Surrogate-model predictions for materials that may not exist:

crystal  symmetry  case  theory  remark  result
MgBVO4  P4_1, tetragonal  -  ML-r2SCAN+U  -  valence-band hole effective mass 12.7 m₀
junction between Ga0.9375Al0.0625N and In0.1875Al0.125Ga0.6875N, (0001) orientation, at the in-plane lattice constant of ZnO  -  -  ML-HSE06 with spin–orbit coupling  this method failed a lab check  valence-band offset (Al0.0625Ga0.9375N minus In0.1875Al0.125Ga0.6875N) -0.10 eV
AuPdF5  C2/c, monoclinic  -  ML-r2SCAN+U  -  G-modulus 12.8 GPa
dimanganese nitride  P6_3/mmc, hexagonal  -  ML-r2SCAN  -  room-temperature resistivity 64 uOhm cm
CeSr4Sb2O9  C2, monoclinic  -  ML-r2SCAN+rVV10  -  estimated electronic band gap 1.29 eV
V3InBa2O11  P2, monoclinic  -  ML-r2SCAN  -  valence-band hole effective mass 9.2 m₀
As  Fm-3m  dilute Ti solute  ML-r2SCAN  -  solution energy relative to the elemental solute -1.32 eV
orthorhombic Sr2SnS4 (100) covered by c-BN (110)  -  -  ML-r2SCAN+rVV10 with HSE06 band edges  -  valence-band offset (BN minus Sr2SnS4) -1.17 eV
a-Tb0.7Hf0.3ON0.43 on gallium nitride  -  -  ML-r2SCAN with hybrid band edges  a learned potential made the glass; this method failed a lab check; 4f levels left out  conduction band discontinuity (Tb0.7Hf0.3O1N0.43 relative to GaN) 1.07 eV
Au2Cd3  P-3m1  -  ML-r2SCAN+rVV10, from the Fermi surface  -  mean intraband plasma frequency 7.31 eV
Sn2NbLaBa3O11  P2_1/m, monoclinic  -  ML-r2SCAN  -  high-frequency relative permittivity 4.43
Y3H2  P-3m1  (01-12) surface  ML-RPBE  -  RPBE-calculated hydrogen adsorption energy ΔE_H* -0.90 eV
Sr2Eu2O5  P-1, triclinic  -  ML-r2SCAN  -  compression modulus 105 GPa
Ba6CsAt3C11  C2/c, monoclinic  -  ML-r2SCAN, quasi-harmonic to first order  -  mean linear thermal expansion coefficient at 300 K from r2SCAN 16.4 ppm/°C
TiGa5Sc3ZnO15  C2/m, monoclinic  -  ML-r2SCAN  -  ε_s 25.5
orthorhombic dicalcium silicate (100) covered by hexagonal SrTa4O11 (11-20)  -  -  ML-r2SCAN+rVV10 with HSE06 band edges  -  valence-band offset (SrTa4O11 minus Ca2SiO4) 0.07 eV
Ni16Cu28V3Ta21Mg4  P-42m, tetragonal  -  ML-r2SCAN  -  compression modulus 182 GPa
BiGaIn2O6  R3  at 300 K  ML-r2SCAN+U  -  phonon thermal conductivity of the isotopically pure crystal 4.0 W m⁻¹ K⁻¹
W–Pd–Ni glass (75 at.% W, 16 at.% Pd and 9 at.% Ni)  -  -  ML-r2SCAN  a learned potential made the glass  energy of formation ΔE_f 0.35 eV/atom
cubic gallium arsenide (110) covered by antifluorite magnesium silicide (110)  -  -  ML-r2SCAN+rVV10 with HSE06 band edges  -  valence-band offset (Mg2Si minus GaAs) 0.27 eV
amorphous zirconium bismuth tellurium hafnium oxide (Bi/(Zr+Bi+Te+Hf) = 0.27, Te/(Zr+Bi+Te+Hf) = 0.11, Hf/(Zr+Bi+Te+Hf) = 0.07)  -  -  ML-r2SCAN with HSE06's shift  a learned potential made the glass; this method failed a lab check  estimated optical band gap (Tauc) 3.86 eV
Pd2Fe3W  P4/mmm, tetragonal  -  ML-r2SCAN  -  estimated electronic band gap 0.00 eV
Zr2Ni2La3Ge4  Immm, orthorhombic  (Ni_Zr + Zr_Ni) defect complex, charge: 0  ML-r2SCAN  -  swap energy ΔE_swap for two nearby atoms 2.17 eV
PtPdHf4  P4/mmm, tetragonal  -  ML-r2SCAN  -  ħω_p 4.22 eV